Crystal; Symmetry; Theory; Result
P-42_1m BaS3 (100)/Fm-3m MgO (100) interface; -; ML-r2SCAN+rVV10 with HSE06 band edges; ΔEv (BaS3 relative to MgO) 0.64 eV
HgInMoF6; P-31c, no. 163; ML-r2SCAN+U; effective mass of holes 1.49 m₀